Machine-learning estimates for materials that may not exist (not calculations):

Crystal, Space group, Method, Shear modulus [GPa]
BaAl₉IrRh, P4₂/mnm, ML-r2SCAN meta-GGA, 58
U₃AuAl₃Ge₂, P-62m, ML-r2SCAN meta-GGA, 46.9